# A fitted model's guesses for possibly hypothetical materials

| Compound | Theory | Interfacial energy σ [J/m2] |
|---|---|---|
| TiAl2 on AlAs(110) | ML-r²SCAN | 1.18 |
| IrSi deposited on H-terminated diamond (001) | ML-r²SCAN | 2.07 |
| ZrZn on AlGaSb2(001) | ML-r²SCAN | 0.29 |
| Ca5Au2 deposited on GaN (000-1) | ML-r²SCAN | 0.80 |